Estimated by a model fitted to DFT

We ran ML-estimated HSE06 on the 1NN complex of one La atom in place of a host In atom with the I_O substitutional defect in bixbyite In2O3 (space group Ia-3) and found that its binding energy associated with I_O(+3) + La_In(+1) → I_O–La_In(+4) is 0.19 eV. When a Cu atom at an interstitial site next to interstitial Ni in β-Ga2O3 is calculated with ML-estimated HSE06 (remark: shallow levels aren't counted), the +3/+2 transition level relative to the CBM (downward) is 2.05 eV. We ran surrogate HSE06 on a vacancy of Si next to interstitial K in SiGe, ordered as zinc blende (the real alloy is random) and found that its binding energy when E_F lies at mid-gap is 1.02 eV. When Ca on the Hf site beside Al on the Hf site in HfZrO4 (space group Pc) (an ordered alloy) is calculated with surrogate HSE06, the binding energy (attraction positive) for Al_Hf(-1) + Ca_Hf(0) → Al_Hf–Ca_Hf(-1) is 1.22 eV. When vacancy-mediated Zr diffusion in TiC (space group Fm-3m) (rock-salt, on Ti's site, paired with a vacancy of Ti) is calculated with estimated r2SCAN, the energy barrier for diffusion (excluding formation) is 5.28 eV. When a complex of one Ta atom in place of a host W atom and Ni substituting for W at nearest-neighbour separation in 2H-WS2 is calculated with ML-HSE06, the pair binding energy (Ni_W(-1) + Ta_W(-1) → Ni_W–Ta_W(-2)) is -0.46 eV. We ran ML-predicted HSE06 on the Ge_Si-Re_Si complex in beta-Si3N4 and found that its binding energy of the neutral pair is 0.04 eV. When a nearest-neighbor pair of strontium on the germanium site and substitutional sodium on the germanium sublattice in tetragonal GeO2 is calculated with ML-HSE06, the Fermi-level-dependent binding energy at the conduction band's bottom is -1.69 eV.